According to ML-r2SCAN, LaRhGe (I41md) has an electrical resistivity at 300 K of 97 micro-ohm cm. According to ML-PBEsol, Mn3Ni (P-4m2) has an electrical resistivity at 300 K of 54 micro-ohm cm. According to ML-PBEsol+SOC, Pd5SnSi (P4/mmm) has an electrical resistivity at 300 K of 12.5 micro-ohm cm. At the ML-r2SCAN level, BaYZr4 (P6/mmm) shows an electrical resistivity at 300 K of 87 micro-ohm cm.